1. Al<sub>2</sub>CuAgS<sub>4</sub> (I-42m, No. 121), La<sub>Ag</sub>: ML-DD-RSH-CAM (remark: further charges may be stable) (+/0) thermodynamic transition level above the valence band edge 2.53 eV
2. Pt<sub>3</sub>Pd<sub>2</sub>Cu<sub>4</sub>In (P-6m2, No. 187): ML-DFT-r2SCAN ħω_p 5.05 eV
3. FeAlSn (I4mm), (110) surface: an ML model of the study of adsorption in HSE06 (starting from r2SCAN's structures) E<sub>ads</sub> of OH (HSE06) -0.59 eV
4. Al<sub>4</sub>MgO<sub>7</sub> (Pmn2<sub>1</sub>, No. 31): ML-r2SCAN+rVV10 heat of formation -3.20 eV/atom
5. PrGeSi (Imma, No. 74): ML-DFT-r2SCAN bulk modulus B<sub>0</sub> 76 GPa
6. Al<sub>12</sub>Ba<sub>7</sub>NaKS<sub>24</sub>Te (R3m, No. 160): ML-DFT-r2SCAN high-frequency dielectric constant ε<sub>∞</sub> (r2SCAN) 4.32
7. monolayer MoSi2N4 on Rh(111): ML-r2SCAN+rVV10 with HSE06 band edges (remark: this method failed a lab check) barrier height Φ<sub>Bn</sub> 0.72 eV
8. Pnma FeB(110) on Fm-3m ZrO2(110): ML-r2SCAN+rVV10 (remark: this method failed a lab check) work of interfacial separation 1.88 J/m2
9. InSc<sub>2</sub>C MAX phase (0001) surface: ML-RPBE RPBE adsorption energy of NH -1.85 eV
10. palladium, single tellurium impurity atom: ML-DFT-r2SCAN ΔH<sub>sol</sub> (elemental solute reference) -0.84 eV
11. junction between β-In<sub>0.25</sub>Al<sub>0.75</sub>GaO<sub>3</sub> and β-In<sub>0.5</sub>Al<sub>1.5</sub>O<sub>3</sub> grown on β-Ga<sub>2</sub>O<sub>3</sub>(001): an ML model of a dielectric-dependent hybrid + spin-orbit coupling (remark: this method failed a lab check) conduction band offset (β-Al<sub>1.5</sub>In<sub>0.5</sub>O<sub>3</sub> relative to β-Al<sub>0.75</sub>In<sub>0.25</sub>GaO<sub>3</sub>) 0.37 eV
12. iron trigallide (P4<sub>2</sub>/mnm, No. 136), Cr<sub>Ga</sub>: ML-r2SCAN with HSE06 band edges (remark: further charges may be stable) (+/0) thermodynamic transition level above the valence band edge 0.44 eV